Machine-learning estimates, not calculations

| compound | functional | remark | result |
|---|---|---|---|
| Pm-3m SrMg(111) on P63/mcm Ta5N6(0001) | ML-predicted r2SCAN+rVV10 | - | ideal work of separation (W<sub>sep</sub>) 2.2 J/m² |
| film of orthorhombic Zr<sub>3</sub>AlN (001) on hexagonal ZrB<sub>2</sub> (10-11) | ML-predicted r2SCAN+rVV10 | - | ideal work of separation (W<sub>sep</sub>) 3.07 J/m² |
| Pm-3m HfRu(100) on P4/mcc TaTe4(100) | ML-predicted r2SCAN+rVV10 | - | ideal work of separation (W<sub>sep</sub>) 2.11 J/m² |
| F-43m AgI(100) on I4/mmm Ba2ZrO4(001) | ML-predicted r2SCAN+rVV10 | - | ideal work of separation (W<sub>sep</sub>) 0.49 J/m² |
| film of trigonal Co<sub>2</sub>AlSi<sub>2</sub> (11-20) on D03 Fe<sub>3</sub>Si (110) | ML-predicted r2SCAN+rVV10 | - | ideal work of separation (W<sub>sep</sub>) 3.52 J/m² |
| film of monoclinic Ni<sub>5</sub>Ge<sub>3</sub> (110) on orthorhombic AlGaN<sub>2</sub> (100) [wurtzite (11-20)] | ML-predicted r2SCAN+rVV10 | this method failed a lab check: work of separation | ideal work of separation (W<sub>sep</sub>) 1.84 J/m² |
| film of cubic TaC (100) on cubic Fe (100) | ML-predicted r2SCAN+rVV10 | - | ideal work of separation (W<sub>sep</sub>) 3.05 J/m² |
| P6/mmm SrAg5(0001) on P63/mmc Ti2AlN(0001) | ML-predicted r2SCAN+rVV10 | - | ideal work of separation (W<sub>sep</sub>) 3.12 J/m² |
| film of cubic Ir<sub>3</sub>Ge<sub>7</sub> (110) on cubic CsAu (110) | ML-predicted r2SCAN+rVV10 | this method failed a lab check: work of separation | ideal work of separation (W<sub>sep</sub>) 1.19 J/m² |
| film of orthorhombic TiSi (210) on α-MoB (001) | ML-predicted r2SCAN+rVV10 | - | ideal work of separation (W<sub>sep</sub>) 3.67 J/m² |
| Zr (0001)/ZrC (001) | ML-predicted r2SCAN+rVV10 | this method has passed no lab check, and failed one on pairs that react | separation work 3.04 J/m² |
| film of cubic TaC (100) on orthorhombic Te<sub>2</sub>SO<sub>7</sub> (010) | ML-predicted r2SCAN+rVV10 | this method failed a lab check: work of separation | ideal work of separation (W<sub>sep</sub>) 0.7 J/m² |
| film of orthorhombic Y<sub>3</sub>Ge<sub>5</sub> (010) on hexagonal WSe<sub>2</sub> (0001) | ML-predicted r2SCAN+rVV10 | this method failed a lab check: work of separation | ideal work of separation (W<sub>sep</sub>) 0.46 J/m² |
| P-6m2 WC(11-20) on P63/mmc V2AlC(0001) | ML-predicted r2SCAN+rVV10 | - | ideal work of separation (W<sub>sep</sub>) 6.19 J/m² |
| P-4m2 CdZnTe2(100) [zincblende (110)] on Pa-3 RuTe2(100) | ML-predicted r2SCAN+rVV10 | - | ideal work of separation (W<sub>sep</sub>) 0.67 J/m² |
| Pm-3m ScAl3(111) on P-6m2 TaN(10-10) | ML-predicted r2SCAN+rVV10 | - | ideal work of separation (W<sub>sep</sub>) 2.1 J/m² |
| Pnnm FeSe2(101) on I-42d CdSnAs2(100) | ML-predicted r2SCAN+rVV10 | - | ideal work of separation (W<sub>sep</sub>) 0.81 J/m² |
| Im-3m Nb(110) on Pm-3m HoRh(110) | ML-predicted r2SCAN+rVV10 | - | ideal work of separation (W<sub>sep</sub>) 3.7 J/m² |
| film of hexagonal WN (10-12) on hexagonal CuS (0001) | ML-predicted r2SCAN+rVV10 | - | ideal work of separation (W<sub>sep</sub>) 3.17 J/m² |
| film of bcc Na (110) on orthorhombic ZrPtGe (100) | ML-predicted r2SCAN+rVV10 | - | ideal work of separation (W<sub>sep</sub>) 1.62 J/m² |
| Im-3m Fe(100) on Imm2 Cu2GeTe3(121) | ML-predicted r2SCAN+rVV10 | - | ideal work of separation (W<sub>sep</sub>) 2.25 J/m² |
| film of fcc Ni (110) on hexagonal WC (10-11) | ML-predicted r2SCAN+rVV10 | - | ideal work of separation (W<sub>sep</sub>) 4.3 J/m² |
| P6/mmm YB2(11-20) on Cmce CoGe2(201) | ML-predicted r2SCAN+rVV10 | - | ideal work of separation (W<sub>sep</sub>) 2.82 J/m² |
| film of bcc W (110) on α-Li<sub>3</sub>N (10-10) | ML-predicted r2SCAN+rVV10 | this method failed a lab check: work of separation | ideal work of separation (W<sub>sep</sub>) 1.95 J/m² |